Surrogate-model predictions

- TaAs(101) on Ti$_2$AlN(0001): surrogate r²SCAN+rVV10 separation work 4.1 J m-2
- BiOI(001) on ZnAl$_2$O$_4$(100): surrogate r²SCAN+rVV10 separation work 0.5 J m-2
- BeTe(100) on BaSnO$_3$(100): surrogate r²SCAN+rVV10 separation work 2.1 J m-2
- Mg(0001) on PbTe(111): surrogate r²SCAN+rVV10 (remark: this method failed a lab check: work of separation) separation work 0.5 J m-2
- KI(110) on KErS$_2$(0001): surrogate r²SCAN+rVV10 separation work 0.3 J m-2
- Fm-3m LaH2(111) on P-31m InSiTe3(0001): surrogate r²SCAN+rVV10 (remark: this method failed a lab check: work of separation) separation work 1.6 J m-2
- Nb$_4$N$_5$(100) on Mo$_2$GaC(0001): surrogate r²SCAN+rVV10 separation work 3.6 J m-2
- CoGe(110) on YH$_2$(110): surrogate r²SCAN+rVV10 separation work 2.1 J m-2
- AlB$_2$(10$\bar{1}$1) on Ir$_4$Si$_5$(100): surrogate r²SCAN+rVV10 separation work 2.4 J m-2
- BaSiO$_3$(001) on Ag$_2$O$_3$(010): surrogate r²SCAN+rVV10 separation work 1.3 J m-2
- Al(100) on LiZnP(110): surrogate r²SCAN+rVV10 (remark: this method failed a lab check: work of separation) separation work 1 J m-2
- Pnma TcP3(100) on P-3m1 MgAl2C2(10-11): surrogate r²SCAN+rVV10 separation work 1.1 J m-2